Machine-learning estimates, not calculations

Compound	Case	Theory	Binding energy, neutral complex from neutral partners [eV]
bulk 2H-MoS2	first-neighbour pair formed by Sc at a site normally held by Mo and F at an interstitial site	surrogate HSE06	0.41